Compound  Space group  Theory  Shear elastic modulus [GPa]
CuSrMoSnO5  Pmn21, #31  ML-r2SCAN+U  40